Predictions of a model fitted to DFT for real and hypothetical materials (not simulated directly).

We ran ML-r2SCAN on a (010) slab of monoclinic In2SnGe2Ir4O15 (space group #7) and found that its γ_surf is 1.49 J/m2.

When an amorphous SiO2/HfO2 gate stack with 50% Ta–50% Tl oxide dipole layer is calculated with ML-r2SCAN (remark: a learned potential made the glass; this method failed a lab check; the HfO2 is largely crystalline), the ΔVt is -0.667 V.

When amorphous Te-As (26 at.% As, balance Te) is calculated with ML-HSE06 (remark: a learned potential made the glass), the estimated bandgap without tail states is 1.22 eV.

We ran ML-r2SCAN on a (100) slab of orthorhombic Ni2Ge3O8 (space group #64) (from the bulk band edges) and found that its E_vac − E_VBM is 7.26 eV.

When interstitial Li in ZnBe4Te5 (space group R3m) is calculated with an ML model of the study of a defect (r2SCAN, against HSE06's band edges) (remark: further charges may be stable), the ΔHf of the defect at EF = E_VBM + Eg/2 in its most favorable growth limit is 1.37 eV.

We ran ML-r2SCAN on the Bi impurity in Ag at T = 550 K and found that its GB segregation free energy is -0.33 eV.

When an oxygen vacancy in orthorhombic Al4Hg2Si5O18 (space group #66) (in the growth that favours it most) is calculated with ML-r2SCAN with HSE06 band edges (remark: further charges may be stable), the defect formation energy at mid-gap is 3.21 eV.

When PbI2 monolayer contacted by Cu3Au(111) is calculated with ML-r2SCAN+rVV10, the unrelaxed work of adhesion is 0.39 J/m2.

When interstitial H in MgSO4 (space group Cmcm) (in the growth that favours it most) is calculated with ML-r2SCAN with HSE06 band edges (remark: further charges may be stable), the defect formation energy at mid-gap is 2.08 eV.

When triclinic Mg7Ba2F18 (space group #2) (at 300 K) is calculated with ML-r2SCAN, the κL (isotopically pure) is 2.52 W m⁻¹ K⁻¹.

When V_O migration in pyrochlore Zr2Gd2O7 (ion charge: -2, path: the easiest) is calculated with ML-r2SCAN on a learned potential's paths, the activation energy for migration is 0.62 eV.

We ran ML-r2SCAN with HSE06 band edges on a CuAl2/InAlAs2(110) Schottky contact (remark: this method failed a lab check) and found that its Ec − EF at the interface is 0.47 eV.

When orthorhombic AlGa2Ir (space group #63) is calculated with ML-r2SCAN, the ΔEf is -0.48 eV atom⁻¹.

When a fcc Ni(100)/chalcopyrite-type CuPN2(100) stack is calculated with ML-r2SCAN+rVV10 with HSE06 band edges (remark: this method failed a lab check), the Ec − EF at the interface is 2.21 eV.

When the (11-2) surface of BaLaO3 (space group P21/c) is calculated with ML-r2SCAN, the E_vac − E_VBM is 4.24 eV.

We ran ML-r2SCAN on a (133) slab of orthorhombic Ag4Mg6Ba (space group #70) and found that its γ_surf is 0.75 J/m2.